Sr₂Ca₆EuSn₃Ge₄Br₁₆ (No. 1) / ML-r²SCAN / conduction-band effective mass: 0.55 m_e
Cs4ZnRhF9 (Cc) / ML-r²SCAN / conduction-band effective mass: 9.5 m_e
C7H3ClFNO3 (P21) / ML-r²SCAN+rVV10 / conduction-band effective mass: 7.2 m_e
Np4Tl4S7Cl4O (P21/m) / ML-r²SCAN+rVV10 / conduction-band effective mass: 12.5 m_e
CdInAlGeN₄ (No. 7) / ML-r²SCAN+rVV10 / conduction-band effective mass: 0.202 m_e
KLiLaS₃ (No. 63) / ML-r²SCAN+rVV10 / conduction-band effective mass: 1.77 m_e
HfV₂F₈ (No. 12) / ML-r²SCAN+U / conduction-band effective mass: 2.8 m_e
K₃RbCr₃Ge₃S₁₄ (No. 14) / ML-r²SCAN+rVV10 / conduction-band effective mass: 12.3 m_e
BaBe₂Se₃ (No. 11) / ML-r²SCAN+rVV10 / conduction-band effective mass: 0.57 m_e
Cs₂Rb₄BiSb (No. 187) / ML-r²SCAN+rVV10 / conduction-band effective mass: 0.154 m_e
RbSnH₃ (No. 160) / ML-r²SCAN+rVV10 / conduction-band effective mass: 0.36 m_e
TbMoB₄ (No. 55) / ML-r²SCAN / conduction-band effective mass: 0.54 m_e
Cs4K8TlCu2S9 (Cmmm) / ML-r²SCAN+rVV10 / conduction-band effective mass: 5.5 m_e
C₈H₁₃N₂O₅P (No. 7) / ML-r²SCAN+rVV10 / conduction-band effective mass: 6.8 m_e
Pb2SI2 (R-3m) / ML-r²SCAN+rVV10 / conduction-band effective mass: 0.31 m_e
K₂Pt₃S₄ (No. 69) / ML-r²SCAN+rVV10 / conduction-band effective mass: 0.96 m_e
UPuO₄ (No. 166) / ML-r²SCAN+U / conduction-band effective mass: 5.2 m_e
K₂RuOPBr₅ (No. 62) / ML-r²SCAN+rVV10 / conduction-band effective mass: 1.86 m_e
CaCd₂P₂O₈ (No. 12) / ML-r²SCAN / conduction-band effective mass: 0.48 m_e
Al₂MnGe₂Se₆ (No. 12) / ML-r²SCAN / conduction-band effective mass: 0.58 m_e
Mn₁₄V₂AsIO₂₄ (No. 123) / ML-r²SCAN+U / conduction-band effective mass: 1.68 m_e
LiY2Sc4AlB2S14 (P3m1) / ML-r²SCAN, without spin-orbit coupling, over all directions / conduction-band effective mass: 0.69 m_e
C12H12Cl6N6Re (P-1) / ML-r²SCAN+rVV10 / conduction-band effective mass: 11.5 m_e
LiBeTiF₇ (No. 83) / ML-r²SCAN / conduction-band effective mass: 23.4 m_e